Ti5Ga2Ge in I4/mcm, #140
functional: ML-r2SCAN meta-GGA
cohesive energy: 4.67 eV/atom

Sr4Ni3O9 in P321, #150
functional: ML-r2SCAN+U shifted to the HSE06 gap
index of refraction along c at a wavelength of 589 nm: 2.55